| Formula | Space group | Theory | Mean sound speed [km/s] |
|---|---|---|---|
| hexagonal lanthanum germanide (La₅Ge₃) | P6₃/mcm | ML-r²SCAN | 2.40 |
| orthorhombic intermetallic Mg₃MnAu₆ | Pnma | ML-r²SCAN | 1.75 |
| Sc8SnGeSe6 | P2 | ML-r²SCAN | 3.43 |
| tetragonal intermetallic Ce₆Y₁₀Zr₅Pb₃ | I-42m | ML-r²SCAN | 2.31 |
| tetragonal intermetallic Nb₃Ni₄Ga | P4/mmm | ML-r²SCAN | 2.86 |
| monoclinic intermetallic CeNi₄Ir₂ | Cm | ML-r²SCAN | 2.75 |
| tetragonal palladium tin germanide (Pd₅SnGe) | P4/mmm | ML-r²SCAN | 2.67 |
| monoclinic beryllium indium iron silicide (BeIn₄FeSi) | P2₁ | ML-r²SCAN | 2.66 |
| trigonal nickel lead telluride (Ni₂PbTe₃) | P-3m1 | ML-r2SCAN+rVV10 | 1.90 |
| hexagonal intermetallic Sr₂LaAg₂In₇ | P6₃mc | ML-r²SCAN | 2.27 |
| Al9Sb2Au4O24 | Cmmm | ML-r²SCAN | 4.25 |
| Hf12Zr4Ga3P5 | Cmm2 | ML-r²SCAN | 3.09 |
| rhombohedral intermetallic YInMg₂Pt₄ | R-3m | ML-r²SCAN | 1.77 |
| Ho2Lu14Zr8Al7MoN8 | P4/mmm | ML-r²SCAN | 3.37 |
| Mg3In3Pd10 | P1 | ML-r²SCAN | 2.30 |
| hexagonal WN₂ (tungsten dinitride) | P-6m2 | ML-r²SCAN | 4.80 |
| monoclinic Ti₃Cu₄Si₃SnPd | P2₁/m | ML-r²SCAN | 3.43 |
| LaYPd2Ga2 | P-3m1 | ML-r²SCAN | 1.74 |
| monoclinic ordered Sn₀.₅Ge₀.₅Te | Pm | ML-r2SCAN+rVV10 | 2.11 |
| rhombohedral Hf₄C₃P | R-3m | ML-r²SCAN | 4.09 |
| AsP3O9 | P21/c | ML-r2SCAN+U | 2.90 |
| monoclinic francium platinum selenide (FrPtSe₄) | P2/m | ML-r2SCAN+rVV10 | 1.53 |
| TiNb5ZnMoPd4 | C2/m | ML-r²SCAN | 2.83 |
| orthorhombic intermetallic Ta₂Au₂Co | Immm | ML-r²SCAN | 2.07 |
| rhombohedral ordered Zr₀.₈Ti₀.₂S | R-3m | ML-r²SCAN | 3.90 |
| tetragonal potassium cadmium bromide (K₄CdBr₆) | I422 | ML-r2SCAN+rVV10 | 1.80 |
| tetragonal intermetallic Ti₄PtPd₃ | P4/mmm | ML-r²SCAN | 3.04 |
| monoclinic intermetallic Sr₂Cr₂In | C2/c | ML-r²SCAN | 2.38 |
| monoclinic La₆Fe₂Ge₁₂Pd₃Au₃ | C2 | ML-r²SCAN | 2.38 |
| AsAuSeS3 | P-1 | ML-r2SCAN+rVV10 | 1.45 |
| Zr3As4 | P2/m | ML-r2SCAN+rVV10 | 3.32 |
| tetragonal intermetallic BaCa₂Sn₉ | P4/mmm | ML-r²SCAN | 2.22 |